# Approximate values from a learned model for real and hypothetical materials (not first-principles results)

* interface of InₓGa₁₋ₓAs (x = 0.25) with Hg₀.₁₂₅Zn₀.₈₇₅S₀.₂₅Se₀.₇₅ on a (001) GaAs substrate: ML-HSE06+SOC (remark: this method failed a lab check) conduction band offset (Hg₀.₁₂₅Zn₀.₈₇₅S₀.₂₅Se₀.₇₅ relative to In₀.₂₅Ga₀.₇₅As) 0.1 eV
* magnesium metasilicate (space group Fddd): ML-r2SCAN meta-GGA modulus of elasticity in shear 73 GPa
* TiSrSi₃O₉ (space group P6̄c2), temperature: 300: ML-r2SCAN meta-GGA isotropic average of the lattice thermal conductivity tensor at 300 K without isotopic disorder (phonon Boltzmann equation, r2SCAN meta-GGA) 3.1 W/(m K)
* NbMgYSrO₆ (space group P1̄): ML-r2SCAN meta-GGA E_form -3.3 eV atom⁻¹
* amorphous La0.6Mg0.4O0.79N0.34 on 4H-SiC: ML-r2SCAN with hybrid band edges (remark: a learned potential made the glass; this method failed a lab check) conduction band offset (CBO, La₀.₆Mg₀.₄O₀.₇₉N₀.₃₄ relative to 4H-SiC) -0.4 eV
* RuGa3 (space group P42/mnm): ML-r2SCAN meta-GGA isotropic average of the lattice thermal conductivity tensor at 300 K without isotopic disorder (phonon Boltzmann equation, r2SCAN meta-GGA) 6 W/(m K)
* melt-quenched amorphous Pb₂₅.₆Bi₁₄Ba₇O₅₃.₅: ML-r2SCAN meta-GGA (remark: a learned potential made the glass) DC dielectric constant 18
* Pb(111) on top of TaC(001): ML-r2SCAN+rVV10 (remark: this method failed a lab check) work of separation W_sep 1.0 J/m2